formula  space group  theory  estimated bandgap energy [eV]
PdLi$_2$S$_2$  #36  ML-optB86b-vdW  0.86